These calculated values have been blurred a little, so none is exact

Crystal & Symmetry & System & Theory & Remark & Result \\
\hline
monoclinic ZrO2 & P21/c & one F atom in place of a host O atom with the F-on-O substitution as its nearest neighbour & approximate HSE06 & - & +2/+1 charge-state transition energy above the VBM 4.77 eV \\
α-Al2O3 & R-3c & 1NN complex of Ge substituting for Al with a single N atom replacing O & approximate HSE06 & Ge_Al–N_O(+4) may not be converged & (+4/+2) level measured from the valence band maximum 0.47 eV \\
wurtzite GaN & - & iron in place of one gallium atom beside an aluminum atom occupying a gallium site & approximate HSE06 & - & pair binding energy at total charge 0 -0.1 eV \\
β-Ga2O3 & C2/m & O interstitial beside a S atom occupying an O site & approximate HSE06 & - & location of ε(0/-2) above the valence band edge 4.02 eV \\
AlN & P63mc & O migration by the vacancy mechanism, wurtzite, on N's site, paired with a vacancy of N, charge +2 & approximate r2SCAN & The guest and the vacancy have formal charges of one sign, so they may repel, and be kept together only by the definition & long-range migration barrier (within the (0 0 1) plane) 4.68 eV \\
monoclinic HfO2 & - & Lu on the Hf sublattice with Ca substituting for Hf as its nearest neighbour & approximate HSE06 & the host may rearrange around Ca_Hf–Lu_Hf(0); the host may rearrange around Ca_Hf–Lu_Hf(-1) & transition level for 0/-1 relative to the VBM 1.07 eV \\
HfZrO4 & Pc & Al on Hf's site next to La on Hf's site, an ordered alloy & approximate HSE06 & the host may rearrange around Al_Hf–La_Hf(0) & binding energy of the complex formed via Al_Hf(0) + La_Hf(0) → Al_Hf–La_Hf(0) 1.42 eV \\
silicon & - & Bi_Si-S_Si pair & approximate HSE06 & - & binding energy for E_F pinned at mid-gap 0.98 eV \\
ZrSiO4 & I41/amd & 1NN complex of an extra H atom between lattice sites with substitutional P on the Si site & approximate HSE06 & some electrons of P_Si(-3) may be the host's own & binding energy evaluated at the host's own trapped electron's level 0.09 eV \\
rutile SnO2 & P42/mnm & F_O-Zn_Sn pair & approximate HSE06 & the host may rearrange around Zn_Sn(+2) & complex binding energy with E_F at the valence band's top 0.33 eV \\
4H-SiC & - & interstitial C next to interstitial C & approximate HSE06 & - & neutral binding energy 5.32 eV \\
ZnTe & F-43m & Zr on interstitial sites in charge state +2, zinc-blende, unpaired electrons: 2 & approximate r2SCAN & The search reached its limit of time before it had tried every likely hop, so a lower path is likelier than usual; If the spin changes on the way, to 0 unpaired electrons, the barrier in r2SCAN could be as low as 1.25 eV & energy barrier for diffusion (excluding formation) (in all three dimensions) 1.77 eV \\
quartz-type GeO2 & - & F substituting for O as a nearest neighbour of Al substituting for Ge & approximate HSE06 & Al_Ge–F_O(-2) is lower with its parts further apart & binding energy (positive if they attract) (Al_Ge(-1) + F_O(-1) → Al_Ge–F_O(-2)) -0.73 eV \\
sinoite (Si2N2O) & - & C_N-V_O pair & approximate HSE06 & - & ε(+2/+1) referenced to the valence band edge 0.95 eV \\